ML estimates

Within ML-r2SCAN, the (100) surface of LaInO₃ (lanthanum indate) (No. 62) is found to have a VBM depth below vacuum of 5.88 eV.
Ag4Mg4Ga3AlTe6Se6 (P2) was studied in ML-r2SCAN, where its B_0 equals 47.4 GPa.
Within ML-HSE06, Tb incorporated on the Hg sublattice in ordered Hg₀.₂₅Mg₀.₇₅Te (No. 215) (remark: further charges may be stable; 4f levels left out) is found to have an E(+/0) - E_VBM of 2.01 eV.
Within ML-r2SCAN+rVV10 with HSE06 band edges, the NiSi₂(111)/Li₂ZrF₆(101̄0) interface (remark: this method failed a lab check) is found to have an n-type Schottky barrier of 2.21 eV.
A neutral S vacancy defect in Ca₄Cd₂As₂S₃ (No. 164) (S-rich) was studied in ML-r2SCAN+rVV10, where its formation energy equals 5.43 eV.
MgCrTi(VO₄)₃ (No. 161) was studied in ML-r2SCAN+U and HSE06, where its static k value equals 13.8.
Within ML-r2SCAN, Rh₅Al (No. 65) is found to have an estimated E_gap of 0.00 eV.
Within ML-r2SCAN+rVV10, amorphous Ga43Hf33Al24 oxide (remark: a learned potential made the glass) is found to have a material density of 6.40 g cm⁻³.